ML estimates for real and hypothetical materials

a cubic NaBr(100)/cubic K2PdCl6(111) stack was studied in ML-r2SCAN+rVV10 (remark: this method failed a lab check), where its interface separation energy equals 0.24 J/m2.

P2/c ScNbO4(110) on P4/nmm BaHCl(101) was studied in ML-r2SCAN+rVV10 (remark: this method failed a lab check), where its interface separation energy equals 0.87 J/m2.

a chalcopyrite CuBS2(101)/monoclinic AlGa3N4(010) [wurtzite (11-20)] stack was studied in ML-r2SCAN+rVV10 (remark: this method failed a lab check), where its interface separation energy equals 1.19 J/m2.

Within ML-r2SCAN+rVV10, P63/mmc BN(0001) on I4/mmm Ca4As2O(001) (remark: this method failed a lab check) is found to have an interface separation energy of 0.36 J/m2.

Within ML-r2SCAN+rVV10, Fm-3m Th(100) on Fm-3m Co(100), fit 3 (remark: this method failed a lab check) is found to have an interface separation energy of 3.41 J/m2.

a triclinic HfZrO4(001) [baddeleyite (001)]/orthorhombic Ag2GeS3(100) stack was studied in ML-r2SCAN+rVV10 (remark: this method failed a lab check), where its interface separation energy equals 0.50 J/m2.

Within ML-r2SCAN+rVV10, a rhombohedral RbHoS2(0001)/orthorhombic NiFe2O4(011) [spinel (111)] stack (remark: this method failed a lab check) is found to have an interface separation energy of 0.65 J/m2.

Within ML-r2SCAN+rVV10, a cubic RbF(100)/TiO2(110) [P42/mnm] stack, coincidence cell 2 (remark: this method failed a lab check) is found to have an interface separation energy of 0.41 J/m2.

a cubic Xe(100)/tetragonal NbP(001) stack, coincidence cell 2 was studied in ML-r2SCAN+rVV10 (remark: this method failed a lab check), where its interface separation energy equals 0.51 J/m2.

a hexagonal AlB2(0001)/CrB-type TaB(010) stack, coincidence cell 3 was studied in ML-r2SCAN+rVV10 (remark: this method failed a lab check), where its interface separation energy equals 5.55 J/m2.

Within ML-r2SCAN+rVV10, a stannite Ag2ZnSnS4(001)/tetragonal ZrO2(101) stack (remark: this method failed a lab check) is found to have an interface separation energy of 0.54 J/m2.

Within ML-r2SCAN+rVV10, a cubic YH2(111)/monoclinic SrNb2O6(010) stack (remark: this method failed a lab check) is found to have an interface separation energy of 1.33 J/m2.